Every entry in this file is a machine-learned estimate of what the listed functional would return, not a calculated or measured result. Some random noise has been added.

In the case of the Sn(100)/scheelite-type HfGeO4(001) junction incorporating 0.60 ML of Mg (remark: not checked against measurements), the relaxed work of separation (cost per unit area of detaching the film, with the impurity on the more favourable face) from estimated r2SCAN is 1.2 J/m².
Going by estimated HSE06, the neutral binding energy (referenced to the two isolated neutral defects, positive if pairing is favoured) for the 1NN complex of interstitial Ta with one Re atom in place of a host Si atom in Si (Fd-3m) should be about 2.1 eV.
The estimated r2SCAN result for the energy of segregation (dopant at the optimal interface site minus dopant in the semiconductor) of LaSn3 (relaxed from COD 5910073) on Si(110) with interstitial Ru at the interface (remark: an idealized interface) is -2.1 eV.
Entry for an interface between NiSi and Ge(001) containing an extra vanadium atom between lattice sites (remark: an idealized interface): estimated r2SCAN segregation energy per atom (most stable interface position minus a position inside the semiconductor) = -2.65 eV.
Within the estimated HSE06 approximation, the pair dissociation energy (energy needed to split the neutral pair into isolated neutral defects) for a single Pt interstitial next to the Ru interstitial in zinc-blende ZnSe takes the value 1.48 eV.
